# Neural-network predictions for known or invented materials (not first-principles results)

We ran ML-r²SCAN with HSE06 band edges on Mo3Si on 4H-SiC(0001) (remark: this method failed a lab check) and found that its E_c − E_F at the interface is 1.2 eV. When the 3C-SiC(110)/V3Ge interface is calculated with ML-r²SCAN with HSE06 band edges (remark: this method failed a lab check), the E_c − E_F at the interface is 0.4 eV. We ran ML-r²SCAN with HSE06 band edges on MoAl5 on Si(111), with segregated C (remark: this method failed a lab check) and found that its E_c − E_F at the interface is 0.6 eV. When the AlGaAs2(110)/RhTe2 interface is calculated with ML-r²SCAN with HSE06 band edges (remark: this method failed a lab check), the E_c − E_F at the interface is 1.0 eV. We ran ML-r²SCAN with HSE06 band edges on the AlN(0001)/FeB4 interface (remark: this method failed a lab check) and found that its E_c − E_F at the interface is 2.4 eV. When the AlGaSb2(001)/RhGa interface is calculated with ML-r²SCAN with HSE06 band edges (remark: this method failed a lab check), the E_c − E_F at the interface is 0.5 eV. When the CdSe(0001)/Ir2Si interface is calculated with ML-r²SCAN with HSE06 band edges (remark: this method failed a lab check), the E_c − E_F at the interface is 0.0 eV. When TiRu on InAs(110) is calculated with ML-r²SCAN with HSE06 band edges (remark: this method failed a lab check), the E_c − E_F at the interface is -0.5 eV. When the Si(001)/MoAl5 interface, with segregated Au is calculated with ML-r²SCAN with HSE06 band edges (remark: this method failed a lab check), the E_c − E_F at the interface is 0.5 eV. We ran ML-r²SCAN with HSE06 band edges on TiPt8 on ZnO(000-1) (remark: this method failed a lab check) and found that its E_c − E_F at the interface is 0.3 eV. We ran ML-r²SCAN with HSE06 band edges on the InAlAs2(001)/Ta3Sn interface (remark: this method failed a lab check) and found that its E_c − E_F at the interface is 0.6 eV. When the β-Ga2O3(100)/Hf2Ga interface is calculated with ML-r²SCAN with HSE06 band edges (remark: this method failed a lab check), the E_c − E_F at the interface is 0.1 eV. When the CdTe(001)/NbPtSi interface is calculated with ML-r²SCAN with HSE06 band edges (remark: this method failed a lab check), the E_c − E_F at the interface is 0.5 eV. When ScNiSi on O-terminated diamond(001) is calculated with ML-r²SCAN with HSE06 band edges (remark: this method failed a lab check), the E_c − E_F at the interface is 3.8 eV. When Ni2Ga3 on 4H-SiC(0001) is calculated with ML-r²SCAN with HSE06 band edges (remark: this method failed a lab check), the E_c − E_F at the interface is 1.3 eV. When the 6H-SiC(0001)/NiGe interface is calculated with ML-r²SCAN with HSE06 band edges (remark: this method failed a lab check), the E_c − E_F at the interface is 1.2 eV.